Machine-learning estimates, not calculations

We ran surrogate HSE06 on P on Hf's site next to interstitial H in Hf0.5Zr0.5O2 in hafnia's polar orthorhombic form, with Hf and Zr in alternate (001) planes and found that its Fermi-level-dependent binding energy at the conduction band's bottom is -1.45 eV. When Fe substituting for Al directly beside an interstitial O atom in α-Al2O3 is calculated with ML-estimated HSE06, the reaction energy gain for Fe_Al(0) + O_i(-2) → Fe_Al–O_i(-2) is 0.96 eV. We ran ML-estimated HSE06 on an extra, interstitial O atom beside an extra, interstitial C atom in bixbyite In2O3 and found that its binding energy (attraction positive) for C_i(0) + O_i(0) → C_i–O_i(0) is 2.47 eV. When a nearest-neighbor pair of an extra, interstitial nitrogen atom and boron in place of one silicon atom in Si-I is calculated with ML-HSE06, the binding energy of the pair in charge state 0 is 1.24 eV. We ran ML-estimated HSE06 on a complex of an empty O lattice site and Cu at a site normally held by Hf at nearest-neighbour separation in baddeleyite-type HfO2 and found that its complex binding energy, Cu_Hf(-2) + v_O(+2) → Cu_Hf–v_O(0) is 2.25 eV. When the first-neighbour pair formed by one Cu atom in place of a host Zr atom and a single O interstitial in monoclinic ZrO2 is calculated with estimated HSE06, the neutral complex dissociation energy is 1.44 eV. We ran ML-estimated HSE06 on the F-on-O substitution immediately neighbouring the Na_Be substitutional defect in bromellite (BeO) and found that its pair binding energy (F_O(-1) + Na_Be(-1) → F_O–Na_Be(-2)) is 0.52 eV. We ran ML-predicted HSE06 on a Cu atom occupying a Zn site next to Ni on the Zn site in wurtzite ZnO and found that its binding energy (positive if they attract) (Cu_Zn(0) + Ni_Zn(0) → Cu_Zn–Ni_Zn(0)) is 0.11 eV. We ran estimated HSE06 on a nearest-neighbor pair of a vacant B site and N substituting for B in hexagonal BN and found that its complex binding energy for total charge -1 is 1.8 eV.